Surrogate-model predictions

Q: What does ML-predicted r²SCAN+rVV10 give for Al (111) bonded to α-MoB-structured MoB (112) (remark: this method has passed no lab check, and failed one on pairs that react)?
A: The work of separation (WoS) is 3.07 J/m2.

Task: estimate the ML-predicted r²SCAN+rVV10 result for cubic Ta3Al2C (100)/rock-salt NdTe (100).
Answer: work of interfacial separation 1.98 J/m2

Q: What does ML-predicted r²SCAN+rVV10 give for tetragonal TaMoN (001)/tetragonal Zr3GeO8 (001) (remark: this method failed a lab check: work of separation)?
A: The work of interfacial separation is 2.11 J/m2.

Task: estimate the ML-predicted r²SCAN+rVV10 result for Pm-3m ZrRu(110) on Fm-3m ScSb(100).
Answer: work of interfacial separation 2.35 J/m2

Task: estimate the ML-predicted r²SCAN+rVV10 result for hexagonal Ta4AlC3 (0001)/tetragonal Co2B (110).
Answer: work of interfacial separation 5.27 J/m2

Q: What does ML-predicted r²SCAN+rVV10 give for L12 CuAu3 (100)/cubic AlP (100) (remark: this method failed a lab check: work of separation)?
A: The work of interfacial separation is 2.52 J/m2.

Q: What does ML-predicted r²SCAN+rVV10 give for orthorhombic Nb2B3 (111)/cubic YZn (110)?
A: The work of interfacial separation is 3.03 J/m2.

Task: estimate the ML-predicted r²SCAN+rVV10 result for cubic LaNi2 (111)/cubic ScPdSb (110) (remark: this method failed a lab check: work of separation).
Answer: work of interfacial separation 2.19 J/m2